A fitted model's guesses (not first-principles results).

When CoNa₈O₃ in #12 is calculated with ML-HSE06, the predicted energy band gap is 0.15 eV.